Machine-learning estimates, not calculations

Within ML-estimated HSE06 hybrid DFT, a S(Si)-B(Si) pair in silicon-I is found to have a complex binding energy (positive if bound) for B(Si)^1- + S(Si)^1+ ⇌ (B(Si)-S(Si))^0 of 0.5 eV.